None of the values below was calculated or measured; each is a machine-learned estimate of what the named method would yield. Some random noise has been added.

The ML-predicted r²SCAN interfacial segregation energy (energy at the preferred interface site, taking the semiconductor interior as zero) for an extra chlorine atom between lattice sites at the interface between Nb$_5$Si$_3$ and Ge (111) (remark: an idealized interface) is about -3.0 eV.
This section concerns Au$_5$Sn on SiGe (110) with a substitutional zinc atom at the interface (remark: an idealized interface), whose segregation energy (minimum dopant energy over interface sites minus its energy within the semiconductor) in ML-predicted r²SCAN is -0.7 eV.
For the segregation energy (best interface site versus semiconductor bulk, negative values favour pile-up) for the NbNi$_3$/Si (111) heterointerface hosting copper at an interstitial site (remark: an idealized interface), the ML-predicted r²SCAN value is -1.9 eV.
Entry for one manganese atom in an interstitial position at the Pt (fcc)/Si (111) interface (remark: an idealized interface): ML-predicted r²SCAN segregation energy (best interface site versus semiconductor bulk, negative values favour pile-up) = about -1.96 eV.
For the NbAu$_2$/Si (001) heterointerface hosting substitutional zinc (remark: an idealized interface), we find the ML-predicted r²SCAN segregation energy (minimum dopant energy over interface sites minus its energy within the semiconductor) to be about -1.5 eV.
In this work, the interface segregation energy for one tungsten atom in an interstitial position at the interface that Si (001) forms with Ta$_{0.7}$La$_{0.3}$O$_{2.2}$ (remark: an idealized interface; a learned potential made the glass) at the ML-predicted r²SCAN level is 0.62 eV.
As for a single sodium interstitial at the buried interface of Ga-covered Si (001) (remark: an idealized interface), the segregation energy (negative when the best interface site is more stable than a site inside the semiconductor) with ML-predicted r²SCAN comes out at -1.7 eV.
With the ML-predicted r²SCAN functional, the interfacial segregation energy (energy at the preferred interface site, taking the semiconductor interior as zero) for a single chlorine interstitial at the interface of ZrSi$_2$ on Ge (001) (remark: an idealized interface) works out to -3.14 eV.
The energy of segregation (dopant at the optimal interface site minus dopant in the semiconductor) that ML-predicted r²SCAN assigns to indium on a host lattice site at the plane of contact between Cu (fcc) and Si (111) (remark: an idealized interface) is -1.0 eV.
With the ML-predicted r²SCAN functional, the interface segregation energy (lowest-energy interface site minus semiconductor bulk site) for the arsenic-on-Si substitution placed at the Sc$_{0.8}$Y$_{0.2}$O$_{1.5}$-on-Si (001) interface (remark: an idealized interface; a learned potential made the glass) works out to -0.4 eV.
Method: ML-predicted r²SCAN; property: bulk-to-interface segregation energy; structure: hafnium at an interstitial site at the plane of contact between V$_3$Ge and SiGe (110) (remark: an idealized interface); value: -2.8 eV.
This section concerns antimony substituting for Ge sitting between the W (bcc) film and the Ge (110) surface (remark: an idealized interface), whose interface segregation energy (referenced to the dopant inside the semiconductor, negative if the best interface site attracts it) in ML-predicted r²SCAN is -0.93 eV.
As for aluminum substituting for Si at the junction of GdSi$_2$ and Si (110) (remark: an idealized interface), the interface segregation energy (referenced to the dopant inside the semiconductor, negative if the best interface site attracts it) with ML-predicted r²SCAN comes out at -0.98 eV.
